Neither calculated nor measured, every value below is a machine-learned model's estimate of what the named method would find. Some random noise has been added.

The ML-predicted HSE06 number for the pairing energy (isolated neutral defects minus neutral pair, positive if bound) of the nearest-neighbour pair of La occupying one Zn site and Bi at a site normally held by Zn in ZnTe (F-43m) is 0.27 eV.
In this work, the neutral complex binding energy for Zr at a site normally held by Zn directly beside substitutional As on the O site in ZnO at the ML-predicted HSE06 level is 1.24 eV.
Our ML-predicted HSE06 estimate of the binding energy for As at a site normally held by O adjacent to Ti occupying one Al site in LaAlO3 (remark: all defects neutral) is about 3.5 eV.
Next is the nearest-neighbour configuration of the Sc interstitial and one Ge atom in place of a host Sn atom in rutile SnO2, where ML-predicted HSE06 puts the association energy (energy released on pairing, with all species neutral) at about 1.75 eV.
This section concerns a pair of adjacent defects in ZnSe comprising one Ga atom in place of a host Zn atom and the Cl_Se substitutional defect (remark: all defects neutral), whose pair binding energy in ML-predicted HSE06 is 0.39 eV.
Within ML-predicted HSE06, the binding energy (neutral pair relative to its separate neutral parts, positive if bound) for an extra Ta atom between lattice sites as a nearest neighbour of interstitial Ni in zinc-blende ZnS comes to 1.6 eV.
